Surrogate-model predictions

crystal	space group	system	theory	remark	result
wurtzite GaN	-	C_N-Sr_Ga complex	estimated HSE06	-	binding energy (positive if they attract) (C_N(+1) + Sr_Ga(+1) → C_N–Sr_Ga(+2)) 2.09 eV
quartz (SiO2)	P3221	Zn on Si's site next to interstitial O	estimated HSE06	shallow levels aren't counted	ε(-2/-4) referenced to the valence band edge 5.66 eV
zinc-blende GaAs	F-43m	Fe_i-H_i complex	ML-estimated HSE06	shallow levels aren't counted	location of ε(0/-1) above the valence band edge 1.28 eV
diamond	-	As_C-Ti_C complex	surrogate HSE06	shallow levels aren't counted	(+2/+1) level measured from the valence band maximum 0.56 eV
monoclinic HfO2	P21/c	Te occupying one O site with one F atom in an interstitial position as its nearest neighbour	ML-predicted HSE06	shallow levels aren't counted	(+3/+1) level measured from the valence band maximum 1.56 eV
wurtzite AlN	-	C_i-Co_i complex	ML-estimated HSE06	-	equilibrium binding energy at the conduction band's bottom 1.15 eV
3C-SiC	-	interstitial Be next to interstitial H	surrogate HSE06	-	binding energy (positive if they attract) (Fermi level at the conduction band's bottom) 1.82 eV
monoclinic Ga2O3	-	vacancy left by a missing O atom in the first coordination shell of Ga at an interstitial site	ML-HSE06	shallow levels aren't counted	+3/+1 level, VBM-referenced 3.56 eV
Si-I	-	As substituting for Si next to the B-on-Si substitution	surrogate HSE06	-	binding energy of the pair in charge state 0 0.37 eV
hafnon, HfSiO4	-	W_Si-K_i complex	ML-HSE06	shallow levels aren't counted	-1/-2 level relative to the VBM 6.29 eV
cubic BN	-	K at a site normally held by B as a nearest neighbour of substitutional Cl on the N site	ML-estimated HSE06	-	complex binding energy, Cl_N(+2) + K_B(-2) → Cl_N–K_B(0) 3.52 eV
cubic ZnS	-	one Na atom in an interstitial position directly beside substitutional F on the S site	surrogate HSE06	-	binding energy, neutral complex from neutral partners 1.88 eV
alpha-SnO	P4/nmm	substitutional Te on the O site and Ba at a site normally held by Sn on neighbouring sites	ML-estimated HSE06	-	binding energy with the Fermi level at mid-gap 0.17 eV
zircon, ZrSiO4	-	Te_O-V_O pair	ML-estimated HSE06	-	binding energy (positive if they attract) (Te_O(0) + v_O(0) → Te_O–v_O(0)) 1.01 eV
monoclinic ZrO2	P21/c	complex of a Fe_Zr substitution and scandium in place of one zirconium atom	surrogate HSE06	shallow levels aren't counted	-1/-2 charge-state transition energy above the VBM 1.49 eV
bixbyite In2O3	-	Ga on O's site next to a vacancy of In	ML-HSE06	shallow levels aren't counted	+4/+2 ionization level above the VBM 1.48 eV